Estimates, from a fitted model

For each compound: ML-estimated cell parameter a [ångströms]; ML-estimated bulk modulus [GPa]; ML-estimated Debye θ [K]
Tl2GeF6 (Fm-3m) is 8.23 21.6 152
rhombohedral Ge0.1Sn0.9Sb2Te4 (R-3m, No. 166) is 4.297 32.2 168
tetragonal La2Ir2Sn (P4/mbm, No. 127) is 7.84 97 204
hexagonal BaBe2FeO3F3 (P6_3, No. 173) is 6.35 89 445
cubic Ba2BReO6 (Fm-3m, No. 225) is 8.04 121 360
cubic LiTbSi (F-43m, No. 216) is 6.40 64 385
tetragonal Sc(Al2Ga)4 (I4/mmm, No. 139) is 7.72 79 374
tetragonal CaH3PSeO7 (P4_3, No. 78) is 8.07 49.1 390
tetragonal Ba2SrBi2Se4F4 (I4/mmm, No. 139) is 4.383 44.2 210
CeSnO4 (Fm-3m) is 6.131 189 447
Y2AlSb3 (P-4m2) is 4.838 64 264
tetragonal Sr3In2O6 (I4/mmm, No. 139) is 4.086 109 344
cubic Sr8Al18.1Si27Ge0.9 (Pm-3n, No. 223) is 9.07 77 427
trigonal FeSn2(ZrN)6 (P-3, No. 147) is 4.352 173 435
tetragonal Ca0.1Li1.9BaSiO4 (I-42m, No. 121) is 6.270 86 466
tetragonal K2CoSnSe4 (I-42m, No. 121) is 7.96 22.0 176
tetragonal RbCa2V3O10 (P4/mmm, No. 123) is 9.01 45.7 353
cubic Al0.03Sn0.97 (Fm-3m, No. 225) is 7.41 50.1 183
Fe3TiSb5 (P63/mcm) is 7.77 93 303
hexagonal KSrP3O9 (P-6c2, No. 188) is 7.28 47.8 410
cubic KMn2GaTe4 (F-43m, No. 216) is 8.20 22.8 148
cubic CeSn1.95As1.05 (Pm-3m, No. 221) is 4.488 67 222
rhombohedral MnScZnO4 (R-3m, No. 166) is 4.698 176 532
cubic MnInIr (F-43m, No. 216) is 6.257 137 252